| Formula | Symmetry | Theory | Magnetisation [T] |
|---|---|---|---|
| Ni4BaO8 | R-3m, No. 166 | ML-r2SCANh | 0.01 |